Properties predicted by machine learning for possibly hypothetical materials

ML-r2SCAN meta-GGA run on GeCuO3 (#62), one germanium and one copper atom with their lattice sites swapped, charge: 0 finished: energy cost of swapping two nearby atoms = 2.31 eV
ML-r2SCAN+rVV10 run on glassy Ga36.2Ta2.7O61.1 (remark: a learned potential made the glass) finished: formation energy per atom (E_form) = -2.10 eV atom⁻¹
ML-r2SCAN+U run on magnesium iron oxide (Mg5Fe2O8) (#160) finished: predicted band gap Eg = 2.27 eV
ML-r2SCAN+rVV10 run on NaB2H3S3 (#38), (100) facet finished: ionisation energy = 5.57 eV
ML-r2SCAN+rVV10 run on Te10H12Cl6F2 (#41) finished: effective mass of electrons = 0.53 m_0
ML-r2SCAN meta-GGA run on melt-quenched amorphous TiAlB (atomic ratio Ti:Al:B = 68:13:19) (remark: a learned potential made the glass) finished: mass density ρm = 4.27 g cm⁻³
ML-r2SCAN+rVV10 run on Pm-3m NiAl(111) on I-42m Ag2BaGeS4(001) (remark: this method failed a lab check) finished: work of separation (WoS) = 1.69 J m⁻²
ML-r2SCAN+rVV10 run on Zr3Ti9Mn3FeAs8 (#72), (121) facet finished: surface energy = 1.83 J m⁻²
ML-HSE06 hybrid DFT run on Ca2TiSnSi2O10 (P-1), Hf on Sn's site (remark: further charges may be stable) finished: (+/0) donor level above the valence band = 0.99 eV
ML-r2SCAN+rVV10 with HSE06 band edges run on tetragonal FePt (001)/monoclinic Ag2SiS3 (001) interface (remark: this method failed a lab check) finished: electron barrier height = 0.95 eV
ML-r2SCAN+rVV10 run on Y2S (P2/m), (100) surface finished: surface energy = 1.08 J m⁻²
ML-r2SCAN meta-GGA run on magnesium cadmium tantalum oxide (Mg2CdTa2O8) (#12), (20-1) facet finished: ionisation energy = 6.70 eV